Machine-learning estimates, not calculations

alpha-quartz SiO2 [P3221], one K atom in an interstitial position adjacent to the As-on-Si substitution; ML-HSE06; binding energy evaluated at mid-gap 0.72 eV
3C-SiC, complex of Cl on the C site and P on the Si site; surrogate HSE06; equilibrium binding energy at the conduction band's bottom 0.87 eV
baddeleyite-type HfO2, Ta_Hf-Na_i pair; ML-predicted HSE06 (remark: shallow levels aren't counted); +1/0 level, VBM-referenced 4.81 eV
orthorhombic Si2N2O, La on the Si sublattice next to substitutional Cl on the N site; ML-HSE06 (remark: shallow levels aren't counted); energy of the +1/-1 transition above the valence band top 4.41 eV
beta-Ga2O3 [C2/m], Ga_i defect directly beside substitutional Mg on the Ga site; surrogate HSE06; binding energy (attraction positive) for Mg_Ga(-1) + Ga_i(+3) → Mg_Ga–Ga_i(+2) 2 eV
diamond cubic Si [Fd-3m], Ge on Si's site next to interstitial vanadium (V, which isn't a vacancy); estimated HSE06; binding energy (positive if they attract) (Ge_Si(0) + vanadium_i(+2) → Ge_Si–vanadium_i(+2)) 0.01 eV
molybdenite (MoS2) [P63/mmc], complex of a beryllium atom at an interstitial site and a Cr_i interstitial; ML-predicted HSE06 (remark: shallow levels aren't counted); +1/0 thermodynamic level (from VBM) 1.26 eV
MgO, Br_int(+3), rock-salt; ML-r2SCAN; diffusion barrier 2.27 eV
Hf0.5Zr0.5O2 in hafnia's polar orthorhombic form, with Hf and Zr in alternate (001) planes, F on O's site next to interstitial Co; estimated HSE06; energy gain upon F_O(+1) + Co_i(-1) → F_O–Co_i(0) 0.45 eV
cubic BN, interstitial H next to an extra, interstitial Li atom; ML-estimated HSE06 (remark: shallow levels aren't counted); +2/0 charge-state transition energy above the VBM 2.9 eV
zinc-blende GaP, complex of manganese replacing a gallium atom and tellurium on the phosphorus site; ML-estimated HSE06; binding energy for Mn_Ga(-2) + Te_P(+1) → Mn_Ga–Te_P(-1) 1.17 eV
α-Al2O3, Cr_int [+2]; ML-predicted r2SCAN; migration barrier 3.79 eV
anatase (TiO2), Mo_Ti substitutional defect with Sn substituting for Ti as its nearest neighbour; ML-HSE06 (remark: shallow levels aren't counted); transition level above valence band (+2/+1) 2.93 eV
wurtzite AlN [P63mc], extra Cl atom between lattice sites with a single Li atom replacing Al as its nearest neighbour; surrogate HSE06; pair binding energy at total charge +2 1.43 eV
zinc-blende GaAs [F-43m], 1NN complex of an extra Cr atom between lattice sites with In substituting for Ga; estimated HSE06; charge-neutral pair binding energy 0.08 eV
m-ZrO2, La on Zr's site next to W on Zr's site; ML-predicted HSE06; reaction energy gain for La_Zr(-1) + W_Zr(0) → La_Zr–W_Zr(-1) 0.18 eV
sphalerite (ZnS), Mg substituting for Zn beside substitutional Ag on the Zn sublattice; surrogate HSE06; energy gain upon Ag_Zn(+1) + Mg_Zn(0) → Ag_Zn–Mg_Zn(+1) 0.08 eV
zinc-blende CdTe, first-neighbour pair formed by interstitial K and one Mn atom in an interstitial position; surrogate HSE06; fixed-charge binding energy (q = +3) -0.5 eV
zinc-blende SiGe, B on Ge's site next to O on Ge's site, an ordered alloy; ML-estimated HSE06; pair binding energy for a Fermi level at the valence band's top 0.55 eV
wurtzite GaN, nearest-neighbor pair of a Ti_Ga substitution and an iron atom occupying a gallium site; estimated HSE06 (remark: shallow levels aren't counted); energy of the +1/0 transition below the conduction band bottom 1.09 eV
cubic Y2O3 [Ia-3], single Hf atom replacing Y and Cl at a site normally held by O on neighbouring sites; surrogate HSE06; neutral binding energy 0.74 eV
Ta [Im-3m], O hopping via vacancies, bcc, on Ta's site, paired with a vacancy of Ta; ML-estimated r2SCAN; activation energy for migration 0.96 eV
quartz-type GeO2, Be_Ge-C_Ge pair; ML-HSE06 (remark: shallow levels aren't counted); 0/-1 ionization level above the VBM 2.57 eV
fluorite CaF2, nearest-neighbor pair of substitutional S on the F sublattice and Br in place of one F atom; estimated HSE06; energy lowering upon pairing, Br_F(+2) + S_F(+3) → Br_F–S_F(+5) 0.32 eV